Estimates for ideal, clean interfaces

cubic GeTe(111) deposited on tetragonal Ba$_{2}$ZrO$_{4}$(110)
functional: ML-r²SCAN+rVV10
work of separation: 0.67 J/m²

fcc Pd(111) deposited on cubic InSb(100)
functional: ML-r²SCAN+rVV10
remark: this method failed a lab check: work of separation
work of separation: 2.45 J/m²

fcc Pt(110) deposited on triclinic CaGe$_{2}$O$_{5}$(100)
functional: ML-r²SCAN+rVV10
remark: this method failed a lab check: work of separation
work of separation: 1.06 J/m²

Sc(0001) on NaTaO$_{3}$(001) (orthorhombic perovskite type)
functional: ML-r²SCAN+rVV10
remark: this method failed a lab check: a work of adhesion's change between two substrates
work of separation: 2.49 J/m²

P63/mmc Os(0001) on Pm-3m Sc3InN(111)
functional: ML-r²SCAN+rVV10
work of separation: 4.4 J/m²

tetragonal Bi$_{2}$O$_{2}$Te(101) deposited on orthorhombic RuSb$_{2}$(010)
functional: ML-r²SCAN+rVV10
work of separation: 0.4 J/m²

hexagonal BaAgP(10$\bar{1}$0) deposited on cubic CdSe(110)
functional: ML-r²SCAN+rVV10
work of separation: 0.72 J/m²

Pm-3n V3Ge(100) on Fm-3m Rh(100)
functional: ML-r²SCAN+rVV10
work of separation: 5.49 J/m²

R3m Sb2TeSe2(0001) on I4/mmm Bi2O2Se(112)
functional: ML-r²SCAN+rVV10
work of separation: 0.34 J/m²

cubic LaPb$_{3}$(100) deposited on hexagonal Ti(0001)
functional: ML-r²SCAN+rVV10
work of separation: 2.6 J/m²

cubic MgAu(110) deposited on cubic CoAl$_{2}$O$_{4}$(110)
functional: ML-r²SCAN+rVV10
remark: this method failed a lab check: work of separation
work of separation: 1.51 J/m²

I-42d AgAlS2(101) on I4/mmm Ba4Sb2O(001)
functional: ML-r²SCAN+rVV10
work of separation: 1.07 J/m²